According to ML-r2SCAN+rVV10, a neutral Te vacancy in RbBa2GaTe4 (space group Pnma) has a change of the net moment by a vacancy of 0.001 μB.
At the ML-DFT-r2SCAN level, BBeHO₅Si (space group No. 14) shows a highest phonon frequency of 3677 cm-1.
According to ML-DFT-r2SCAN, Li₂Ni₃Pa₂Se₇Si (space group No. 2) has a Poisson ratio of 0.277.
At the ML-DFT-r2SCAN level, C₇S₈Sb₂Ti₂ (space group No. 115) shows a cohesive energy of 5.16 eV/atom.
At the ML-DFT-r2SCAN level, Ta2Si (space group I4/mcm) shows an elastic constant (C12) of 155 GPa.
At the ML-DFT-r2SCAN level, Pd2PtAgB (space group P4/mmm) shows a states at Fermi level of 0.095 per eV per atom.
According to ML-DFT-r2SCAN, Sc2MgAg2 (space group P4/mbm) has a mean interband ε2 from 800 to 2500 nm of 34.4.
According to ML-r2SCAN+rVV10 shifted to the HSE06 gap, Cs3InS3 (space group P21/c) has a refractive index at long wavelengths of 1.98.
According to ML-r2SCAN+rVV10, P-62m Pt2Ge(10-11) on P-1 HfZrO4(001) [baddeleyite (001)], fit 2 has an interface dipole of 0.34 eV.
According to ML-r2SCAN+rVV10, amorphous Co51Hf25Fe24 oxide (remark: a learned potential made the glass) has a mean coordination of the cations of 5.25.
At the ML-DFT-r2SCAN level, AuIn₃Sn₁₈Zn₄ (space group No. 25) shows an interband ε2 (1.5 eV) of 40.7.
At the ML-r2SCAN+rVV10 level, SbTe₇Y₄ (space group No. 115) shows a volume of 28.9 Å³/atom.